Values estimated by a neural network for known or invented materials:

ML-r²SCAN+U run on Ba6Mo3O14 (barium molybdenum oxide) (space group P3, no. 143) finished: distance to the next valence band of its spin = 0.010 eV
ML-r²SCAN+rVV10 run on RbSrUSe4 (rubidium strontium uranium selenide) (space group I4mm, no. 107) finished: distance to the next valence band of its spin = 0.108 eV